Estimated by a model fitted to DFT

Q: What does estimated r2SCAN+rVV10 give for Pm-3n V3Si(110) on P42/mnm IrO2(110)?
A: The work of separation is 5.3 J/m².

Q: What does estimated r2SCAN+rVV10 give for a SiGe (110) [F-43m]/Si3Ge (112) [P-4m2] [diamond structure (110)] stack?
A: The work of separation is 3.3 J/m².

Q: What does estimated r2SCAN+rVV10 give for P63/mmc Nb2GaC(0001) on P63/mmc Li3As(0001) (remark: this method failed a lab check: work of separation)?
A: The work of separation is 1.5 J/m².

Q: What does estimated r2SCAN+rVV10 give for a NbRu (110) [P4/mmm]/ZrSe3 (001) [P2_1/m] stack (remark: this method failed a lab check: work of separation)?
A: The work of separation is 2.4 J/m².

Q: What does estimated r2SCAN+rVV10 give for Fm-3m TaC(100) on Pm-3m TiTc(110)?
A: The work of separation is 3.8 J/m².

Q: What does estimated r2SCAN+rVV10 give for a ScPt3 (100) [Pm-3m]/RbNdS2 (10-11) [R-3m] stack (remark: this method failed a lab check: work of separation)?
A: The work of separation is 1.1 J/m².

Q: What does estimated r2SCAN+rVV10 give for a TiN (100) [Fm-3m]/Sr4P2O (001) [I4/mmm] stack (remark: this method failed a lab check: work of separation)?
A: The work of separation is 0.7 J/m².

Task: estimate the estimated r2SCAN+rVV10 result for Cmcm ScSi(001) on P4/nmm ThOS(001) (remark: this method failed a lab check: work of separation).
Answer: work of separation 0.8 J/m²

Q: What does estimated r2SCAN+rVV10 give for a HfB12 (110) [Fm-3m]/SrMg (100) [Pm-3m] stack?
A: The work of separation is 3.1 J/m².

Q: What does estimated r2SCAN+rVV10 give for a Pr2O2S (0001) [P-3m1]/CaO (100) [Fm-3m] stack?
A: The work of separation is 0.8 J/m².

Task: estimate the estimated r2SCAN+rVV10 result for Pm-3m LaPb3(100) on Fm-3m Na2Te(110) (remark: this method failed a lab check: work of separation).
Answer: work of separation 0.7 J/m²

Task: estimate the estimated r2SCAN+rVV10 result for La (001) bonded to V2C (110) (ζ-Fe2N structure) (remark: this method has passed no lab check, and failed one on pairs that react).
Answer: work of separation 3 J/m²

Q: What does estimated r2SCAN+rVV10 give for a Mo3Ge (100) [Pm-3n]/AgAuF4 (100) [I4/mcm] stack (remark: this method failed a lab check: work of separation)?
A: The work of separation is 4.3 J/m².

Q: What does estimated r2SCAN+rVV10 give for Tl(0001) on Al2O3(11−20) (corundum structure) (remark: this method failed a lab check: a work of adhesion's change between two substrates)?
A: The work of separation is 0.5 J/m².

Q: What does estimated r2SCAN+rVV10 give for a Fe2B (001) [I4/mcm]/Nb5N6 (10-10) [P6_3/mcm] stack?
A: The work of separation is 4.5 J/m².

Q: What does estimated r2SCAN+rVV10 give for a Pt (111) [Fm-3m]/Ba3P2O8 (0001) [R-3m] stack (remark: this method failed a lab check: work of separation)?
A: The work of separation is 0.6 J/m².

Task: estimate the estimated r2SCAN+rVV10 result for a DyH2 (111) [Fm-3m]/RbSmS2 (0001) [R-3m] stack (remark: this method failed a lab check: work of separation).
Answer: work of separation 0.1 J/m²

Task: estimate the estimated r2SCAN+rVV10 result for a Lu (10-10) [P6_3/mmc]/NbB (010) [Cmcm] stack.
Answer: work of separation 3.8 J/m²

Task: estimate the estimated r2SCAN+rVV10 result for an YSi (010) [Cmcm]/Cu (110) [Fm-3m] stack.
Answer: work of separation 2.5 J/m²

Task: estimate the estimated r2SCAN+rVV10 result for a V8N (100) [P4_2/mnm]/GaAs (100) [F-43m] stack (remark: this method failed a lab check: work of separation).
Answer: work of separation 3.3 J/m²

Q: What does estimated r2SCAN+rVV10 give for a ScNi2 (111) [Fd-3m]/MoP (0001) [P-6m2] stack?
A: The work of separation is 4.6 J/m².

Task: estimate the estimated r2SCAN+rVV10 result for a BaNb4O6 (001) [P4/mmm]/Ta5B6 (111) [Cmmm] stack.
Answer: work of separation 1.9 J/m²

Task: estimate the estimated r2SCAN+rVV10 result for a Rh2P (110) [Fm-3m]/Zr3Te (110) [I-4] stack.
Answer: work of separation 4.9 J/m²

Q: What does estimated r2SCAN+rVV10 give for a Pd3Sn (111) [Pm-3m]/NbIr (100) [P4/mmm] stack?
A: The work of separation is 3.6 J/m².

Q: What does estimated r2SCAN+rVV10 give for R-3m CuInO2(01-12) on Fm-3m PbTe(110)?
A: The work of separation is 0.6 J/m².

Task: estimate the estimated r2SCAN+rVV10 result for a TbMg (100) [Pm-3m]/LiGa (111) [Fd-3m] stack.
Answer: work of separation 1.8 J/m²

Task: estimate the estimated r2SCAN+rVV10 result for an YbSi2 (11-20) [P6/mmm]/CaAgAs (0001) [P-62m] stack (remark: this method failed a lab check: work of separation).
Answer: work of separation 1 J/m²

Q: What does estimated r2SCAN+rVV10 give for a TaAs (103) [I4_1md]/Al (100) [Fm-3m] stack?
A: The work of separation is 1.7 J/m².

Q: What does estimated r2SCAN+rVV10 give for a TiB2 (0001) [P6/mmm]/ZrNi3 (10-11) [P6_3/mmc] stack?
A: The work of separation is 5.6 J/m².

Q: What does estimated r2SCAN+rVV10 give for a Hf3Ge2 (100) [P4/mbm]/CuAu (101) [P4/mmm] stack?
A: The work of separation is 3.1 J/m².

Q: What does estimated r2SCAN+rVV10 give for a Pt (100) [Fm-3m]/Co2FeGa (111) [Fm-3m] stack?
A: The work of separation is 4.9 J/m².

Task: estimate the estimated r2SCAN+rVV10 result for TiAl(101) on B-ended Ta2B(001) (CuAl2 structure) (remark: this method has passed no lab check, and failed one on pairs that react).
Answer: work of separation 4.4 J/m²